# Learned estimates of DFT results for possibly hypothetical materials (not simulated directly)

With ML-r²SCAN+D3, we obtain for amorphous S-Ge-Se (30 at.% Ge and 8 at.% Se, balance S) (remark: a learned potential made the glass) a formation energy of -0.2 eV/atom.
With ML-r²SCAN+rVV10 with HSE06 band edges, we obtain for a monoclinic Pd5B2(201) contact on monoclinic CaGa4O7(100) (remark: this method failed a lab check) a Φ_Bn of 1.6 eV.
With ML-r²SCAN+rVV10 with HSE06 band edges, we obtain for a face-centered cubic Pd(100) contact on trigonal AlPO4(10-10), fit 2 (remark: this method failed a lab check) a Φ_Bn of 1.5 eV.
Calculations on ScSb on an InP(110) substrate with ML-r2SCAN meta-GGA yield an interfacial energy of 0.0 J m-2.
Calculations on PbY2Te4 in Pnma with ML-r²SCAN+rVV10 yield a K_0 of 44 GPa.
With ML-r²SCAN with HSE06 band edges, we obtain for O vacancy in Ca3Y6Lu7PO25 in C2/c (in the growth that favours it most) (remark: further charges may be stable) a defect formation enthalpy with the Fermi energy at midgap of 0.9 eV.
Calculations on Ag2MgSiSe4 in Pmn2_1 with ML-r2SCAN meta-GGA yield a r2SCAN high-frequency relative permittivity of 6.1.
Calculations on SiO2(001) [P4_12_12] on SiO2(100) [I-42d] with ML-r²SCAN+rVV10 with HSE06 band edges yield a VBO (film − the substrate) of 0.3 eV.
Calculations on In0.625Ga0.375As0.75Sb0.25/GaSb on GaSb(110) with ML-HSE06 with spin–orbit coupling (remark: this method failed a lab check) yield a VBO (first layer − the second layer) of -0.3 eV.
With ML-r²SCAN+rVV10 with HSE06 band edges, we obtain for Fd-3m ZnAl2S4(111) on C2/c BiVO4(010) a VBO (film − the substrate) of 1.7 eV.
With ML-r2SCAN meta-GGA, we obtain for lutetium titanate in Fd-3m a r2SCAN high-frequency relative permittivity of 5.5.
With ML-r2SCAN meta-GGA, we obtain for Rb3PbNp2Cl9 in P-3m1 a m_h of 11 m0.
With ML-r2SCAN meta-GGA, we obtain for NbSi on amorphous ZrO2 with 4.5 O/nm² between them (remark: a learned potential made the glass; this method failed a lab check) an effective workfunction Φ_eff of 4.2 eV.
With ML-r²SCAN+rVV10, we obtain for monoclinic AlGa3N4(010) [wurtzite (11-20)] covered by trigonal La2O2Se(0001) (remark: this method failed a lab check) a work of separation of 1.6 J m-2.
Calculations on ScMg2Cr3S8 in P1 (T = 300 K) with ML-r2SCAN meta-GGA yield an isotopically pure lattice thermal conductivity of 11 W/m-K.
With ML-r²SCAN with HSE06 band edges, we obtain for strontium-site calcium in SrTlTaO5 in C2/c (remark: further charges may be stable) a (+1/0) CTL above the VBM of 0.7 eV.
Calculations on the (010) surface of Ba3AlSb3 in P2_1/c with an ML model of the study of adsorption in HSE06+D4 (starting from r²SCAN+rVV10's structures) yield an oxygen adsorption energy E_ads at the HSE06-D4 level of -0.3 eV.
With ML-r²SCAN+rVV10 with HSE06 band edges, we obtain for NaCl-type LiI(110) on tetragonal Y2Ge2O7(001) a VBO (film − the substrate) of 2.7 eV.
Calculations on ZrZn43Mo3Ru in P-3m1 with ML-r2SCAN meta-GGA yield a heat of formation of 0.0 eV/atom.
With ML-r²SCAN+U and HSE06, we obtain for Y3MoO7 in C2221 an optical permittivity ε_opt of 4.5.
Calculations on Cs4Rb3AlIr4Br24 in P-3m1 with ML-r²SCAN+rVV10 yield a m_h of 6 m0.
Calculations on Nd3Ag3Zn in C2/m with ML-r2SCAN meta-GGA yield an unscreened plasma frequency ω_p from the r²SCAN functional of 2.6 eV.
With an ML model of a learned potential, we obtain for amorphous As-Ga (8 at.% Ga, balance As) a mass density of 4.6 g/cc.
With ML-r²SCAN+rVV10, we obtain for amorphous Si33.1Al6.3O30.3N30.3 (remark: a learned potential made the glass) a formation energy of -1.9 eV/atom.